Crystal; Space group; Case; Functional; Surface energy [J/m²]
Hf₆V₆Cr₂Ru; P2/m; (103̄) face; ML-r²SCAN; 2.2
Zr2BrGe4; Amm2; (102) surface; ML-r²SCAN; 0.8